Surrogate-model predictions

surrogate HSE06 predicts that a C atom occupying an Al lattice site paired with a Zn atom occupying an Al lattice site (C_Al–Zn_Al) in wurtzite AlN (remark: shallow levels aren't counted) has a (3-/2-) triple acceptor level above the valence band of 5.38 eV.
ML-predicted HSE06 gives an Al atom occupying a Si lattice site paired with a F atom occupying a C lattice site (Al_Si–F_C) in 4H-SiC an association energy (energy released on pairing) for neutral defects of 4.09 eV.
surrogate HSE06 predicts that Fe on Zn's site next to Sr on Zn's site in wurtzite ZnO (P63mc) (remark: shallow levels aren't counted) has a (1+/2+) double donor level above the valence band of 0.09 eV.
ML-HSE06 predicts that Ag on C's site next to interstitial K in C (Fd-3m) (remark: shallow levels aren't counted) has a (0/1+) donor level below the conduction band of 4.51 eV.